Wherever a method is named below, the value is a machine-learned estimate of what it would give, not a calculation or measurement. Some random noise has been added.

This section concerns Ag(001)/ZrN(001) with H at an areal density of 3.8 nm^-2 between film and substrate (remark: this method has passed no lab check, and failed one on pairs that react), whose relaxed work of adhesion in ML-r²SCAN+rVV10 is 1.5 J/m².
With the ML-DFT-HSE06 functional, the Eb (positive = bound) for neutral pair from neutral constituents for the W_N-Ni_N associate in sinoite (Si2N2O) works out to 1.2 eV.
ML-r²SCAN+rVV10 separation energy per unit area (after relaxation, impurity kept on the side that minimizes the energy) for Sb(0001) in contact with C54-type TiSi2(001) across an interface containing O impurities at 7.3e14 cm⁻² (remark: this method has passed no lab check, and failed one on pairs that react): 0.43 J/m².
What does ML-DFT-HSE06 give for the E_bind (neutral pair from neutral constituents, > 0 is attractive) of the complex formed by Ca replacing Ge and a Sc interstitial defect in zincblende SiGe (F-43m, ordered alloy)? 2.8 eV.
The ML-r²SCAN+rVV10 number for the relaxed adhesion energy (work per area to split the interface, minimized over which surface keeps the impurity) of Sn(100) in contact with GaN(10-10) across an interface containing an amount of B equivalent to 0.58 ML (remark: this method failed its lab check) is 1.3 J/m².
